Surrogate-model predictions

- trirutile MgTa2O6(101) covered by CsCl-type YbIn(111): estimated r2SCAN+rVV10 (remark: this method failed a lab check: work of separation) work of separation 1.22 J/m²